crystal & space group & method & predicted gap at face [eV] \\
\hline
SrSi$_{2}$O$_{6}$(10$\bar{1}$1) surface & P$\bar{3}$1m, trigonal & ML-r2SCAN & 2.67 \\